Compound; Space group; Functional; Abbe's number
TlMnVCl6 (thallium manganese vanadium chloride); No. 5; ML-r2SCAN+U shifted to the HSE06 gap; 15.8
Li6CuAu4O10 (lithium copper gold oxide); No. 1; ML-r2SCAN shifted to the HSE06 gap; 20.6
NaLiTa2O6 (sodium lithium tantalum oxide); No. 2; ML-r2SCAN shifted to the HSE06 gap; 34.0
As4 H8 N2 O13 Ti1; No. 2; ML-r2SCAN+rVV10 shifted to the HSE06 gap; 36.0
C12H11ClSe4S; No. 2; ML-r2SCAN+rVV10 shifted to the HSE06 gap; 9.3
C6H9GdO9; No. 4; ML-r2SCAN+rVV10 shifted to the HSE06 gap; 69
Ca6 Fe2 Ge11 Mg5 O36; No. 1; ML-r2SCAN shifted to the HSE06 gap; 43.5
H14 O4 Si14; No. 2; ML-r2SCAN+rVV10 shifted to the HSE06 gap; 10.9